Output of a DFT surrogate

We ran ML-DFT (r2SCAN) on the a-ZrO2/Sb3Ir interface (remark: a learned potential made the glass; this method failed a lab check) and found that its effective gate work function φm,eff is 4.69 eV.
We ran ML-r2SCAN+rVV10 on glassy Si0.77Mg0.23OxNy (N/(N+O) = 0.18) (remark: a learned potential made the glass) and found that its E is 102 GPa.
We ran ML-DFT (r2SCAN) on a PtSi/N-terminated diamond (100) Schottky junction and found that its interfacial energy σ is 3.13 J/m².
We ran ML-HSE06+SOC on the Al0.4375In0.5625Sb/Ga0.9375Al0.0625Sb heterojunction, pseudomorphic on InAs0.3125P0.6875(001) (remark: this method failed a lab check) and found that its valence band step from Al0.0625Ga0.9375Sb to In0.5625Al0.4375Sb is 0.01 eV.
We ran ML-r2SCAN+rVV10 with HSE06 band edges on Pd on Se's site in Ca5Zn5Sn6Pb4Se20 in P1 (in the growth that favours it most) (remark: further charges may be stable) and found that its E_form (EF at midgap) is 1.54 eV.
When the (111) surface of Sc6Ca2N in Fm-3m is calculated with ML-DFT (r2SCAN), the electron work function is 3.50 eV.
We ran ML-r2SCAN with HSE06 band edges on the point defect Br_O in monocalcium silicate in C2/c (remark: further charges may be stable) and found that its ε(+/0) − Ev is 4.71 eV.
We ran ML-DD-RSH-CAM on the point defect Si_Ti in aluminium titanate in Cmcm (remark: further charges may be stable) and found that its ε(+/0) − Ev is 1.80 eV.